At the ML-r2SCAN+rVV10 level, triclinic C5H4CdN10 in P-1 shows a shear elastic modulus of 8 GPa.

According to ML-r²SCAN, Cu3Fe8Hg12 in R-3m has a shear elastic modulus of 18 GPa.

At the ML-r²SCAN level, cubic Zr3CoAl2C in Fd-3m shows a shear elastic modulus of 109 GPa.

According to ML-r²SCAN, monoclinic Ni8Na15Au4 in C2/m has a shear elastic modulus of 14 GPa.

According to ML-r²SCAN, Sr8La4Cu4Sn3Pt2 in R-3m has a shear elastic modulus of 22 GPa.

At the ML-r²SCAN level, monoclinic Ta2Nb5W5 in C2/m shows a shear elastic modulus of 65 GPa.

At the ML-r²SCAN level, tetragonal Al4Cr2PtRh in P4/mmm shows a shear elastic modulus of 86 GPa.

At the ML-r2SCAN+rVV10 level, monoclinic C12H22F3OP in Cc shows a shear elastic modulus of 4.5 GPa.

According to ML-r²SCAN, tetragonal ScRh2Ga2 in P4/mbm has a shear elastic modulus of 61 GPa.

At the ML-LDA level, monoclinic GaTaAs4 in P2_1/c shows a shear elastic modulus of 71 GPa.

According to ML-HSE, trigonal Y2Cr7N9 in P-3m1 has a shear elastic modulus of 167 GPa.

According to ML-r²SCAN, tetragonal La2Zn4InSi3 in P-4m2 has a shear elastic modulus of 42 GPa.